Formula	Symmetry	Method	Spectral width of the hyperbolic regime [eV]
La5AgSn2	I4/mmm, #139	ML-DFT-r2SCAN	0.000
LaRhCu2	Pmmn	ML-DFT-r2SCAN	0.000
Y3VCo8	R3m, #160	ML-DFT-r2SCAN	0.000
Hf3TiNi5BC	P6/mmm	ML-DFT-r2SCAN	0.000